compound & theory & remark & result \\
\hline
interface of In$_{0.4375}$Al$_{0.5625}$As$_{0.875}$P$_{0.125}$ with ZnTe, (001) orientation, at the in-plane lattice constant of InP & ML-HSE06 + SOC & this method failed a lab check & valence band offset E$_{v}$(In$_{0.4375}$Al$_{0.5625}$As$_{0.875}$P$_{0.125}$) − E$_{v}$(ZnTe) -0.40 eV \\
interface of Zn$_{0.875}$Mg$_{0.125}$S$_{0.6875}$Se$_{0.25}$Te$_{0.0625}$ with In$_{0.6875}$Al$_{0.25}$Ga$_{0.0625}$As, (001) orientation, at the in-plane lattice constant of GaAs & ML-HSE06 + SOC & this method failed a lab check & valence band offset E$_{v}$(Zn$_{0.875}$Mg$_{0.125}$S$_{0.6875}$Se$_{0.25}$Te$_{0.0625}$) − E$_{v}$(In$_{0.6875}$Al$_{0.25}$Ga$_{0.0625}$As) -1.16 eV \\
interface of Ga$_{x}$Al$_{1-x}$Sb (x = 0.3125) with AlSb, (110) orientation, at the in-plane lattice constant of In$_{0.375}$Ga$_{0.625}$Sb & ML-HSE06 + SOC & this method failed a lab check & valence band offset E$_{v}$(Ga$_{0.3125}$Al$_{0.6875}$Sb) − E$_{v}$(AlSb) 0.16 eV \\
interface of GaP with Al$_{x}$Ga$_{1-x}$P (x = 0.875), (001) orientation, at the in-plane lattice constant of In$_{0.125}$Ga$_{0.875}$As & ML-HSE06 + SOC & this method failed a lab check & valence band offset E$_{v}$(GaP) − E$_{v}$(Al$_{0.875}$Ga$_{0.125}$P) 0.52 eV \\
interface of Si$_{0.84375}$Ge$_{0.0625}$Sn$_{0.09375}$ with Si$_{0.53125}$Ge$_{0.40625}$Sn$_{0.0625}$, (110) orientation, at the in-plane lattice constant of Si & ML-HSE06 + SOC & this method failed a lab check & valence band offset E$_{v}$(Si$_{0.84375}$Ge$_{0.0625}$Sn$_{0.09375}$) − E$_{v}$(Si$_{0.53125}$Ge$_{0.40625}$Sn$_{0.0625}$) -0.19 eV \\
interface of In$_{0.6875}$Al$_{0.3125}$As$_{0.75}$Sb$_{0.25}$ with GaAs$_{1-x}$Sb$_{x}$ (x = 0.9375), (001) orientation, at the in-plane lattice constant of CdS$_{0.6875}$Se$_{0.3125}$ & ML-HSE06 + SOC & this method failed a lab check & valence band offset E$_{v}$(In$_{0.6875}$Al$_{0.3125}$As$_{0.75}$Sb$_{0.25}$) − E$_{v}$(GaAs$_{0.0625}$Sb$_{0.9375}$) -0.55 eV \\
interface of MgS$_{1-x}$Te$_{x}$ (x = 0.375) with Al$_{x}$Ga$_{1-x}$Sb (x = 0.6875), (001) orientation, at the in-plane lattice constant of InP & ML-HSE06 + SOC & this method failed a lab check & valence band offset E$_{v}$(MgS$_{0.625}$Te$_{0.375}$) − E$_{v}$(Al$_{0.6875}$Ga$_{0.3125}$Sb) -1.71 eV \\
interface of In$_{0.3125}$Ga$_{0.6875}$As$_{0.625}$P$_{0.375}$ with Al$_{0.6875}$Ga$_{0.3125}$As$_{0.625}$P$_{0.375}$, (001) orientation, at the in-plane lattice constant of Si & ML-HSE06 + SOC & this method failed a lab check & valence band offset E$_{v}$(In$_{0.3125}$Ga$_{0.6875}$As$_{0.625}$P$_{0.375}$) − E$_{v}$(Al$_{0.6875}$Ga$_{0.3125}$As$_{0.625}$P$_{0.375}$) 0.52 eV \\